Estimates, from a fitted model

For each compound: ML-estimated band gap [eV]; ML-estimated room-temperature thermal conductivity [W/(m K)]; ML-estimated highest phonon frequency [cm-1]
Cu2HgGeTeSe3, 0.68 1.0 262
RbY3SiS7, 3.01 1.1 537
La2Zr1.96Cs0.04Te5S2, 0.49 0.8 295
NdP2AlO8, 7.32 2.8 1190
CuInS0.07Se1.93, 0.99 3.6 258
Ga0.82Sb1.18Te0.15, 0.61 3.2 229
P2S0.1Te2O8.9 [Fdd2], 4.30 2.4 1142
CsErO3 [R-3], 4.25 1.5 771
Sb2O2.97Se0.03, 3.17 2.0 703
PbBr1.9I0.1 [Pnma], 3.54 0.40 152
KRb2BiBr6, 2.65 0.36 177
Y6Mn2Zn3Cr2O20, 1.82 1.9 722
Zn5.6GaSn0.4O8, 3.05 9 649
Y3Re2P3O16, 2.23 3.2 1149
Zr0.53Hf0.5Se2, 1.06 4.0 244
Ho3SiAgSe7, 2.05 0.73 393